These calculated values have been blurred a little, so none is exact.

Approximate HSE06 predicts the association energy (> 0 is attractive) for EF = Ev + Eg/2 for Zn replacing Ga complexed with an interstitial H atom in GaSb-I to be 0.61 eV.
For reference, the approximate HSE06 association energy (> 0 is attractive) for n-type limit, EF = Ec for Na on Cd's site next to P on Te's site in zinc-blende CdTe (F-43m) is -0.55 eV.
In approximate r2SCAN, the association energy (> 0 is attractive) for La_Zr¹⁻ + N_O²⁺ ⇌ (La_Zr–N_O)¹⁺ associated with La replacing Zr complexed with N replacing O in zircon-type ZrSiO₄ is 1.01 eV.
As for Al replacing Hf complexed with La replacing Zr in monoclinic ordered Hf₀.₅Zr₀.₅O₂ (Pc, no. 7, compositionally ordered alloy) (remark: the host may rearrange around Al_Hf–La_Zr(+1); a lower state of Al_Hf–La_Zr(+1) may be missing; Al_Hf–La_Zr can rearrange into a lower defect; the host may rearrange around La_Zr(+1)), the association energy (> 0 is attractive) for Al_Hf⁰ + La_Zr¹⁺ ⇌ (Al_Hf–La_Zr)¹⁺ with approximate r2SCAN comes out at 1.20 eV.
Result for Si on Hf's site next to Ta on Hf's site in HfZrO4 (Pc, an ordered alloy), approximate HSE06 level, association energy (> 0 is attractive) for Si_Hf¹⁻ + Ta_Hf⁰ ⇌ (Si_Hf–Ta_Hf)¹⁻: 0.09 eV.
When Mo replacing W complexed with a vacant W site in tungstenite (WS₂) (P6₃/mmc, no. 194) is treated with approximate HSE06, the association energy (> 0 is attractive) for Mo_W⁰ + Va_W¹⁻ ⇌ (Mo_W–Va_W)¹⁻ is about -0.1 eV.
Property: association energy (> 0 is attractive) for Zn_Al⁰ + Zr_Al¹⁺ ⇌ (Zn_Al–Zr_Al)¹⁺; system: Zn replacing Al complexed with Zr replacing Al in α-Al₂O₃ (R3̄c, no. 167); approximate r2SCAN value: 0.1 eV.
The approximate HSE06 functional places the association energy (> 0 is attractive) for Si_In¹⁺ + Sn_In¹⁺ ⇌ (Si_In–Sn_In)²⁺ for Si replacing In complexed with Sn replacing In in zinc blende InP (F4̄3m, no. 216) at about -0.48 eV.
For Fe replacing Ga complexed with Li replacing Ga in beta-Ga₂O₃ (C2/m, no. 12), approximate HSE06 gives the association energy (> 0 is attractive) for n-type limit, EF = Ec as -0.25 eV.
With the approximate PBE0 functional, the association energy (> 0 is attractive) for Ge_La¹⁺ + Y_La⁰ ⇌ (Ge_La–Y_La)¹⁺ for Ge replacing La complexed with Y replacing La in hexagonal La₂O₃ (P3̄m1, no. 164) works out to about -0.03 eV.
For C replacing O complexed with F replacing O in bixbyite In₂O₃ (remark: C_O–F_O(+7) may not be converged; C_O(+6) may not be converged), the approximate HSE06 association energy (> 0 is attractive) for Fermi level at the host's own trapped hole's level is -1.73 eV.
Property: association energy (> 0 is attractive) for C_As¹⁻ + Va_As³⁺ ⇌ (C_As–Va_As)²⁺; system: C on As's site next to a vacancy of As in zinc-blende GaAs (F-43m) (remark: v_As can rearrange into a lower defect); approximate HSE06 value: 1.09 eV.
The association energy (> 0 is attractive) for In_Si¹⁻ + Oᵢ⁰ ⇌ (In_Si–Oᵢ)¹⁻ that approximate HSE06 assigns to a substitutional In impurity complexed with an interstitial O atom in diamond cubic Si is -0.26 eV.
The approximate r2SCAN association energy (> 0 is attractive) for Hf_Y⁰ + Va_O⁰ ⇌ (Hf_Y–Va_O)⁰ for Hf on Y's site next to a vacancy of O in cubic Y2O3 (Ia-3) is 0.49 eV.
According to approximate HSE06, the association energy (> 0 is attractive) for n-type limit, EF = Ec for S replacing As complexed with Te replacing As in CuAu-I ordered In₀.₅Ga₀.₅As (compositionally ordered alloy) equals -0.41 eV.
For Al replacing Hf complexed with Si replacing Hf in baddeleyite-type HfO₂, we find the approximate r2SCAN association energy (> 0 is attractive) for Al_Hf⁰ + Si_Hf⁰ ⇌ (Al_Hf–Si_Hf)⁰ to be about 1.2 eV.
We consider a vacant Si site complexed with an interstitial F atom in zinc blende Si₀.₅Ge₀.₅ (F4̄3m, no. 216, compositionally ordered alloy) (remark: v_Si–F_i(-2) can rearrange into a lower defect; F_i can rearrange into a lower defect), for which the approximate HSE06 association energy (> 0 is attractive) for Va_Si¹⁻ + Fᵢ¹⁻ ⇌ (Va_Si–Fᵢ)²⁻ is about 0.61 eV.
